Machine-learning estimates, not calculations

P63/mmc Ti2GaC(10-10) on P63/mmc Hf2S(0001); ML-estimated r2SCAN+rVV10; W_sep 2.6 J m-2
Zr₃Te(110) deposited on CaGeN₂(001); ML-estimated r2SCAN+rVV10 (remark: this method failed a lab check: work of separation); W_sep 4 J m-2
GaF₃(011̄2) deposited on LaAsTe(001); ML-estimated r2SCAN+rVV10; W_sep 0.8 J m-2
MoC(101̄0) deposited on RbTbSe₂(101̄1); ML-estimated r2SCAN+rVV10 (remark: this method failed a lab check: work of separation); W_sep 0.6 J m-2
TiGe₂(010) deposited on Si₂N₂O(010); ML-estimated r2SCAN+rVV10 (remark: this method failed a lab check: work of separation); W_sep 1.9 J m-2
Li₂Se(111) deposited on SrGa₄O₇(110); ML-estimated r2SCAN+rVV10; W_sep 1.1 J m-2
Ni₃Sn₄(001) deposited on CrGeTe₃(0001); ML-estimated r2SCAN+rVV10 (remark: this method failed a lab check: work of separation); W_sep 0.6 J m-2
AlTi₄N₃(0001) deposited on HfO₂(010) [Pbca]; ML-estimated r2SCAN+rVV10 (remark: this method failed a lab check: work of separation); W_sep 3.3 J m-2